{"compound": "amorphous B62Al20Ca18 oxide", "method": "ML-r²SCAN+rVV10", "remark": "a learned potential made the glass", "ΔE_form [eV atom⁻¹]": -2.85}
{"compound": "P-phase copper(I) tetrathiomolybdate", "system": "substitutional palladium on the copper site", "method": "ML-r²SCAN+rVV10 with HSE06 band edges", "remark": "further charges may be stable", "(0/+1) CTL above the VBM [eV]": 0.39}
{"compound": "Pt2Ge(10-10)/MgCN2(11-20), coincidence cell 3", "method": "ML-r²SCAN+rVV10 with HSE06 band edges", "remark": "this method failed a lab check", "φBn [eV]": 3.09}
{"compound": "interface of AlP0.5As0.5 with GaP0.125As0.875, strained to InAs (001)", "method": "ML-HSE06 + spin-orbit coupling", "remark": "this method failed a lab check", "conduction band offset Ec(second layer) − Ec(first layer) [eV]": -0.25}
{"compound": "LiIn2Al2Sb3Te2", "space_group": "I-4m2", "system": "(001)-oriented surface", "method": "ML-r²SCAN+rVV10", "E_vac − E_VBM [eV]": 4.16}
{"compound": "non-crystalline SiC0.724 (density 2.547 g/cm³)", "method": "ML-r²SCAN+rVV10", "remark": "a learned potential made the glass", "ΔE_form [eV atom⁻¹]": 0.27}
{"compound": "BeNiB4", "space_group": "Pbam", "system": "(211)-oriented surface", "method": "ML-DFT (r2SCAN)", "work function φ [eV]": 4.92}
{"compound": "GdSi2 deposited on β-Ga2O3(010)", "method": "ML-r²SCAN with HSE06 band edges", "remark": "this method failed a lab check; 4f levels left out", "φBn [eV]": 0.17}